Machine-learning estimates, not calculations

Compound; Theory; Remark; Work of separation W_sep [J m-2]
MoSi2-type OsAl₂(001)/pyrochlore Gd₂Ti₂O₇(100) stack; ML-estimated r²SCAN+rVV10; -; 1.69
Sr(001)–VSi-terminated V₃Si(001) (A15 type) interface; ML-estimated r²SCAN+rVV10; this method has passed no lab check, and failed one on pairs that react; 1.95
Pm-3m ScAl3(111) on Pmmn Ag3Sn(100); ML-estimated r²SCAN+rVV10; -; 2.18
body-centered tetragonal In(110)/cubic BaTe(100) stack; ML-estimated r²SCAN+rVV10; this method failed a lab check: work of separation; 0.48